The (111) surface of LiTiRu2 (Fm-3m) was studied in ML-RPBE, where its CO adsorption energy using the revised PBE functional of Hammer, Hansen and Nørskov equals -2.5 eV.